Rough figures, taken from calculations and perturbed at random

1. hafnium oxide in No. 29, Ti_{Hf}-V_{O}: approximate HSE transition level above valence band (+2/+1) 3.33 eV
2. corundum (alumina), Ge_{Al}-N_{O}: approximate HSE transition level above valence band (0/-2) 6.93 eV
3. 4H-silicon carbide, Cl_{C}-Ga_{Si}: approximate HSE transition level above valence band (+1/0) 2.07 eV
4. monoclinic zirconia, Mg_{Zr}-Fᵢ: approximate HSE (remark: Mg_Zr–F_i(-1) can rearrange into a lower defect; Mg_Zr–F_i can rearrange into a lower defect) transition level above valence band (-1/-3) 2.4 eV
5. β-silicon nitride, Al_{Si}-Mg_{Si}: approximate HSE (remark: the host may rearrange around Al_Si–Mg_Si(+1)) transition level above valence band (+1/0) 0.35 eV
6. 2H-MoS2 in P63/mmc, O on S's site next to interstitial H: approximate HSE transition level above valence band (+1/0) 0.94 eV
7. IGZO in No. 10, Oᵢ-Oᵢ, long-range-ordered alloy: approximate HSE transition level above valence band (0/-2) 2.27 eV
8. zircon-type hafnium silicate, P_{Si}-V_{O}: approximate HSE transition level above valence band (+1/-1) 5.22 eV
9. alpha-quartz silica in No. 154, C_{Si}-Cuᵢ: approximate HSE (remark: C_Si–Cu_i can rearrange into a lower defect) transition level above valence band (+2/+1) 1.77 eV
10. wurtzite beryllium oxide in No. 186, B_{Be}-F_{O}: approximate HSE (remark: B_Be–F_O can rearrange into a lower defect) transition level above valence band (+1/0) 6.53 eV
11. aluminum nitride, Si_{Al}-Ti_{Al}: approximate HSE transition level above valence band (0/-1) 5.29 eV
12. 2H-tungsten diselenide, P_{Se}-Ta_{W}: approximate HSE transition level above valence band (0/-1) 0.67 eV
13. sphalerite (zinc sulfide), Cl_{S}-V_{S}: approximate HSE transition level above valence band (+3/+1) 1.75 eV
14. hexagonal lanthanum oxide, Oᵢ: approximate HSE transition level above valence band (0/-2) 1.91 eV